{"compound": "Ba2Pt3Ga", "space_group": "Cmcm", "method": "ML-r2SCAN", "R at λ = 650 nm [%]": 45.3}
{"compound": "LiPd2Cu5", "space_group": "Pbam", "method": "ML-r2SCAN", "R at λ = 650 nm [%]": 65.4}
{"compound": "Zn5Lu", "space_group": "C2/m", "method": "ML-r2SCAN", "R at λ = 650 nm [%]": 62.9}
{"compound": "Y4MnSiSn2Se2S2", "space_group": "P2/m", "method": "ML-r2SCAN+rVV10", "R at λ = 650 nm [%]": 38.2}
{"compound": "La3CuGe", "space_group": "R-3m", "method": "ML-r2SCAN", "R at λ = 650 nm [%]": 54.9}
{"compound": "BiAsRh3", "space_group": "C2/m", "method": "ML-r2SCAN", "R at λ = 650 nm [%]": 56.9}
{"compound": "TiNiPt", "space_group": "C2/m", "method": "ML-r2SCAN", "R at λ = 650 nm [%]": 52.5}
{"compound": "ZnAg", "space_group": "Pm-3m", "method": "ML-r2SCAN", "R at λ = 650 nm [%]": 84.3}
{"compound": "SiNi4B7IrRu7", "space_group": "C2", "method": "ML-r2SCAN", "R at λ = 650 nm [%]": 56.6}
{"compound": "Ca4Be6NiIr2", "space_group": "R3", "method": "ML-r2SCAN", "R at λ = 650 nm [%]": 53.0}
{"compound": "BaPF", "space_group": "C2/m", "method": "ML-r2SCAN+rVV10", "R at λ = 650 nm [%]": 26.6}
{"compound": "Tb3Ru2Pt3", "space_group": "Cmcm", "method": "ML-r2SCAN", "R at λ = 650 nm [%]": 57.4}